Estimates for ideal, clean interfaces

- CdF2(110)/Sn(100) interface: ML-estimated r²SCAN+rVV10 (remark: this method failed a lab check: a work of adhesion's change between two substrates) W_sep 0.7 J/m^2
- tetragonal MoO2(101)/hexagonal Zr(10-10) stack: ML-estimated r²SCAN+rVV10 W_sep 4.35 J/m^2
- hexagonal NiSb(10-11)/β-BiF3(100) stack: ML-estimated r²SCAN+rVV10 (remark: this method failed a lab check: work of separation) W_sep 0.73 J/m^2
- tetragonal Pt2Si(101)/A15 Nb3Te(110) stack: ML-estimated r²SCAN+rVV10 W_sep 4.41 J/m^2
- tetragonal CoGa3(111)/corundum-type Cr2O3(0001) stack: ML-estimated r²SCAN+rVV10 (remark: this method failed a lab check: work of separation) W_sep 1.83 J/m^2
- P63/mmc Ho(10-10) on R-3m Sr3P2O8(01-12): ML-estimated r²SCAN+rVV10 (remark: this method failed a lab check: work of separation) W_sep 1.38 J/m^2
- face-centered cubic Au(111)/β-Co(100) stack: ML-estimated r²SCAN+rVV10 W_sep 3.28 J/m^2
- B2 NdZn(110)/D8m V5Si3(101) stack: ML-estimated r²SCAN+rVV10 W_sep 2.98 J/m^2
- P6/mmm LaZn5(0001) on Pn-3m SiC2N4(111): ML-estimated r²SCAN+rVV10 (remark: this method failed a lab check: work of separation) W_sep 1.34 J/m^2
- hexagonal YCu5(0001)/tetragonal CuAu(101) stack: ML-estimated r²SCAN+rVV10 W_sep 3.09 J/m^2
- monoclinic Nb2Se(001)/tetragonal BiOI(001) stack: ML-estimated r²SCAN+rVV10 (remark: this method failed a lab check: work of separation) W_sep 0.49 J/m^2
- cubic InAs(100)/body-centered cubic Ag3PO4(100) stack: ML-estimated r²SCAN+rVV10 W_sep 1.32 J/m^2
- P21 Te2O5(001) on P42/mnm ZnF2(101): ML-estimated r²SCAN+rVV10 W_sep 0.96 J/m^2
- TiN(001) on Li3PO4(110) (lithiophosphate structure): ML-estimated r²SCAN+rVV10 (remark: this method failed a lab check: a work of adhesion's change between two substrates) W_sep 0.8 J/m^2
- Cmcm HfSi2(010) on Pm-3m Ti3AlC(100): ML-estimated r²SCAN+rVV10 W_sep 3.67 J/m^2
- face-centered cubic Au(111)/hexagonal MgTe(11-20) stack: ML-estimated r²SCAN+rVV10 (remark: this method failed a lab check: work of separation) W_sep 0.99 J/m^2
- orthorhombic NiGe(011)/tetragonal BiOF(001) stack: ML-estimated r²SCAN+rVV10 (remark: this method failed a lab check: work of separation) W_sep 0.44 J/m^2
- orthorhombic PtGe2(110)/cubic Si(100) stack: ML-estimated r²SCAN+rVV10 (remark: this method failed a lab check: work of separation) W_sep 1.9 J/m^2
- I4/mcm CoSn2(110) on P63/mmc Ho(0001): ML-estimated r²SCAN+rVV10 W_sep 3.03 J/m^2
- cubic Fe(110)/tetragonal CuInS2(110) stack: ML-estimated r²SCAN+rVV10 (remark: this method failed a lab check: work of separation) W_sep 1.87 J/m^2
- monoclinic Sr2B2O5(001)/rhombohedral LaAlO3(01-12) stack: ML-estimated r²SCAN+rVV10 W_sep 1.5 J/m^2
- Nb2C(01−11)/In(101) interface: ML-estimated r²SCAN+rVV10 (remark: this method has passed no lab check, and failed one on pairs that react) W_sep 2.36 J/m^2
- cubic Fe(110)/hexagonal NbAu2(11-20) stack: ML-estimated r²SCAN+rVV10 W_sep 4.71 J/m^2
- trigonal AgScSe2(10-10)/rhombohedral GeTe(11-20) stack: ML-estimated r²SCAN+rVV10 W_sep 0.39 J/m^2